# Predictions of a model fitted to DFT (not calculations)

compound; functional; remark; density [g/cm³]
melt-quenched amorphous Ga10Hf6P42Se42 (at.%); ML-r2SCAN+rVV10; a learned potential made the glass; 4.13
melt-quenched amorphous In4Ge35Se61 (at.%); ML-r2SCAN+rVV10; a learned potential made the glass; 4.50
melt-quenched amorphous In6Ge56Se38 (at.%); ML-r2SCAN+rVV10; a learned potential made the glass; 5.06
melt-quenched amorphous (ZnO)0.767(WO3)0.197(P2O5)0.036; ML-r2SCAN+rVV10; a learned potential made the glass; 5.73
melt-quenched amorphous (TiO2)0.616(Al2O3)0.163(ZrO2)0.221; ML-r2SCAN+rVV10; a learned potential made the glass; 4.10
melt-quenched amorphous Si0.58Al0.42O0.716N0.716; ML-r2SCAN+rVV10; a learned potential made the glass; 2.94
a-Zr61Co19Ni12Ta8 (at.%); ML-r2SCAN; a learned potential made the glass; 7.88
melt-quenched amorphous (P2O5)0.51(La2O3)0.49; ML-r2SCAN+rVV10; a learned potential made the glass; 4.64
melt-quenched amorphous Fe67P12N21 (at.%); ML-r2SCAN; a learned potential made the glass; 6.71
melt-quenched amorphous BO0.879N0.414; ML-r2SCAN+rVV10; a learned potential made the glass; 2.05
melt-quenched amorphous (WO3)0.96(TeO2)0.04; ML-r2SCAN+rVV10; a learned potential made the glass; 5.41
amorphous Ta42La35Zr17Ge6 oxide; ML-r2SCAN+rVV10; a learned potential made the glass; 6.87
a-Fe76Zn3P21 (at.%); ML-r2SCAN; a learned potential made the glass; 7.11
melt-quenched amorphous Ge0.67Si0.33O0.8N0.8; ML-r2SCAN+rVV10; a learned potential made the glass; 3.99
a-Fe46Ni29B25 (at.%); ML-r2SCAN; a learned potential made the glass; 7.62
melt-quenched amorphous (Al2O3)0.754(SiO2)0.123(ZrO2)0.123; ML-r2SCAN+rVV10; a learned potential made the glass; 3.33
melt-quenched amorphous (GeO2)0.82(ZrO2)0.18; ML-r2SCAN+rVV10; a learned potential made the glass; 3.98
melt-quenched amorphous (La2O3)0.46(SiO2)0.234(ZrO2)0.219(TiO2)0.088; ML-r2SCAN+rVV10; a learned potential made the glass; 5.58
melt-quenched amorphous (SnO2)0.824(In2O3)0.07(WO3)0.107; ML-r2SCAN+rVV10; a learned potential made the glass; 6.65
melt-quenched amorphous Ag17Si13S70 (at.%); ML-r2SCAN+rVV10; a learned potential made the glass; 3.21
melt-quenched amorphous B0.92Hf0.08O0.256N0.856; ML-r2SCAN+rVV10; a learned potential made the glass; 3.17
amorphous Hf61Si32Co7 oxide; ML-r2SCAN+rVV10; a learned potential made the glass; 6.83
melt-quenched amorphous B0.6Si0.4O1.113N0.391; ML-r2SCAN+rVV10; a learned potential made the glass; 2.10
a-Fe68Ni17P15 (at.%); ML-r2SCAN; a learned potential made the glass; 7.45
melt-quenched amorphous (SiO2)0.84(WO3)0.16; ML-r2SCAN+rVV10; a learned potential made the glass; 2.95
melt-quenched amorphous Ge31Te41Se13S15 (at.%); ML-r2SCAN+rVV10; a learned potential made the glass; 4.70
melt-quenched amorphous Ge5Sb17Te78 (at.%); ML-r2SCAN+rVV10; a learned potential made the glass; 5.79
a-Co75Ti8Fe4B13 (at.%); ML-r2SCAN; a learned potential made the glass; 8.10
melt-quenched amorphous As30Sb19Se51 (at.%); ML-r2SCAN+rVV10; a learned potential made the glass; 4.84
melt-quenched amorphous Si0.9La0.1O0.234N1.144; ML-r2SCAN+rVV10; a learned potential made the glass; 3.45
melt-quenched amorphous Ge26Te8Se66 (at.%); ML-r2SCAN+rVV10; a learned potential made the glass; 4.27
melt-quenched amorphous Ti0.53Si0.24Ta0.23O1.193N0.615; ML-r2SCAN+rVV10; a learned potential made the glass; 5.08